Neural-network predictions for known or invented materials

With ML-r2SCAN+rVV10, we obtain for cubic ThN (111) on top of hexagonal MoN (10-10) a contact potential difference of -0.72 eV.
Calculations on L21 Co2FeAl (100) on top of hexagonal WC (10-11), fit 4 with ML-r2SCAN+rVV10 yield a contact potential difference of -0.08 eV.